{"formula": "La3Y4Mg4PdRh2", "sg": "R-3m", "xc": "ML-DFT-r2SCAN", "universal anisotropy index": 0.7}
{"formula": "Zn5Al4CaSe12", "sg": "P-4m2", "xc": "ML-r2SCAN+rVV10", "universal anisotropy index": 1.0}
{"formula": "Zr2MnNaF11", "sg": "C2/m", "xc": "ML-r2SCAN+U", "universal anisotropy index": 3}
{"formula": "WCr3Y2Ba4O13", "sg": "P21/m", "xc": "ML-r2SCAN+U", "universal anisotropy index": 0.19}
{"formula": "Al4O5", "sg": "P21", "xc": "ML-DFT-r2SCAN", "universal anisotropy index": 0.3}
{"formula": "Rh4B3", "sg": "R-3m", "xc": "ML-DFT-r2SCAN", "universal anisotropy index": 0.7}
{"formula": "TlInO3", "sg": "Pnma", "xc": "ML-r2SCAN+U", "universal anisotropy index": 0.16}
{"formula": "YSi3P2", "sg": "Pmmn", "xc": "ML-DFT-r2SCAN", "universal anisotropy index": 0.7}
{"formula": "Zn11MnHf", "sg": "C2/m", "xc": "ML-DFT-r2SCAN", "universal anisotropy index": 0.3}
{"formula": "In2Co3Zn", "sg": "P4/mmm", "xc": "ML-DFT-r2SCAN", "universal anisotropy index": 1.1}
{"formula": "CaLa8Rh4", "sg": "I4/mmm", "xc": "ML-DFT-r2SCAN", "universal anisotropy index": 0.6}
{"formula": "Ru3Hf2Y", "sg": "Cc", "xc": "ML-DFT-r2SCAN", "universal anisotropy index": 0.3}